Neural-network predictions for possibly hypothetical materials

InSiPSe in R3m, #160, neutral silicon vacancy (V_Si), under silicon-rich conditions | ML-r²SCAN | E_f: 2.1 eV
AlTaO4 in Cmmm, #65, neutral aluminum vacancy (V_Al), under aluminum-rich conditions | ML-r²SCAN | E_f: 12.0 eV
K3TbF6 in P21/c, neutral F vacancy, F-rich | ML-r²SCAN | E_f: 6.6 eV
La2YAg2 in P4/mbm, #127, neutral yttrium vacancy (V_Y), under yttrium-rich conditions | ML-r²SCAN | E_f: 1.6 eV
BaMgTe2 in Pnma, #62, neutral magnesium vacancy (V_Mg), under magnesium-rich conditions | ML-r2SCAN+rVV10 | E_f: 3.0 eV
Rb2Sn(BO3)2 in R-3m, neutral O vacancy, O-rich | ML-r²SCAN | E_f: 5.5 eV
RbMgScSe3 in Cmcm, #63, neutral selenium vacancy (V_Se), under selenium-rich conditions | ML-HSE | E_f: 4.0 eV
Cs2NaGa2 in C2/c, neutral Na vacancy, Na-rich | ML-r²SCAN | E_f: 0.5 eV
K2Zn2Ti2Te7 in P-31m, neutral Te vacancy, Te-rich | ML-r2SCAN+U | E_f: 1.6 eV
Ni2Pd5P3 in P42/nmc, neutral Ni vacancy, Ni-rich | ML-r²SCAN | E_f: 1.1 eV
MnTaF6 in Fm-3m, #225, neutral fluorine vacancy (V_F), under fluorine-rich conditions | ML-r2SCAN+U | E_f: 5.9 eV
BaHf4Al8 in I4/mmm, #139, neutral barium vacancy (V_Ba), under barium-rich conditions | ML-r²SCAN | E_f: 2.3 eV
ZrNb4Al4Ga3 in C2/m, #12, neutral gallium vacancy (V_Ga), under gallium-rich conditions | ML-r²SCAN | E_f: 2.5 eV
K3Lu(AsO4)2 in P-3, #147, neutral arsenic vacancy (V_As), under arsenic-rich conditions | ML-r²SCAN | E_f: 8.8 eV
Ag5Nb8O24 in P2/m, #10, neutral oxygen vacancy (V_O), under oxygen-rich conditions | ML-r²SCAN | E_f: 0.6 eV
Pd5PtSn2 in Pbam, #55, neutral tin vacancy (V_Sn), under tin-rich conditions | ML-r²SCAN | E_f: 3.0 eV
SrCd2As2 in Pnma, #62, neutral arsenic vacancy (V_As), under arsenic-rich conditions | ML-r²SCAN | E_f: 2.2 eV
Ti5Pt2B8 in P-3m1, neutral B vacancy, B-rich | ML-r²SCAN | E_f: 1.7 eV
Rb2HfW2TeO12 in C2/m, #12, neutral oxygen vacancy (V_O), under oxygen-rich conditions | ML-HSE | E_f: 2.2 eV
CaVBi in F-43m, #216, neutral vanadium vacancy (Vac_V), under vanadium-rich conditions | ML-r2SCAN+rVV10 | E_f: 0.0 eV
Hf5Lu3N8 in Im-3m, neutral N vacancy, N-rich | ML-r²SCAN | E_f: 4.1 eV
Be3Si2O7 in R32, #155, neutral oxygen vacancy (V_O), under oxygen-rich conditions | ML-r²SCAN | E_f: 6.2 eV
Ni2NAs in P6_3/mmc, #194, neutral nickel vacancy (V_Ni), under nickel-rich conditions | ML-r²SCAN | E_f: 0.3 eV
IrPdPt3 in P-1, #2, neutral palladium vacancy (V_Pd), under palladium-rich conditions | ML-r²SCAN | E_f: 1.0 eV